| Crystal | Space group | System | Theory | Remark | Result |
|---|---|---|---|---|---|
| amorphous As58Sc33Al9 oxynitride with 30% N | - | - | ML-r²SCAN | a learned potential made the glass | formation energy -2.0 eV/atom |
| LiBeAsO₄ | R3 | diffusion of interstitial As, ion charge: 2, path: the easiest | ML-HSE06 on a learned potential's paths | - | migration barrier 0.9 eV |
| ScSiS3 | R-3 | - | ML-r2SCAN+rVV10, without spin-orbit coupling, over all directions | - | mean electron effective mass 1.0 m_e |
| Sr3PdRu2O8 | P63mc | - | ML-r²SCAN | - | plasma frequency 1.0 eV |
| SrCu₂SiS₄ | I4̄2m | - | ML-HSE | - | electronic permittivity 5.6 |
| (201̄)-oriented InSb₂S₄I surface | C2/m | from the bulk band edges | ML-HSE | - | ionization energy 6.2 eV |
| a-Tb₀.₅Ba₀.₅O₀.₇₆N₀.₃₃ on top of GaN | - | - | ML-r2SCAN with hybrid band edges | a learned potential made the glass; this method failed a lab check; 4f levels left out | electron barrier 0.4 eV |
| LaGa2P3 | C2 | (111) surface | an ML model of the study of adsorption in HSE06+D4 (starting from r2SCAN's structures) | - | adsorption energy of CH3 by HSE06+D4 0.3 eV |
| Ba₂In₂Se₅ | Pnma | Se-site vacancy (V_Se) | ML-DD-RSH-CAM | further charges may be stable | transition level above valence band (0/-1) 2.1 eV |
| LiNi₄O₈ | C2/m | - | ML-r2SCAN+U | - | bulk modulus 95 GPa |
| non-crystalline Al₀.₅₉Mg₀.₄₁O₁.₁₄₆N₀.₁ | - | - | ML-r²SCAN | a learned potential made the glass | formation energy -2.8 eV/atom |
| MgO(100) on AlGaN₂(100) [wurtzite (11-20)] | - | - | ML-r2SCAN+rVV10 with HSE06 band edges | - | valence offset (film less substrate) -1.6 eV |
| CrPb/a-Al₂O₃ stack | - | - | ML-r²SCAN | a learned potential made the glass | unrelaxed work of separation 0.2 J/m² |
| amorphous W73Sn15Si12 oxide | - | - | ML-r²SCAN | a learned potential made the glass | static dielectric constant 10 |
| Sr₃YAg₄ | P4/mmm | - | ML-r²SCAN | - | plasma frequency 4.6 eV |
| Ge₄Pd₅As | P4/mmm | - | ML-r²SCAN | - | plasma frequency 6.0 eV |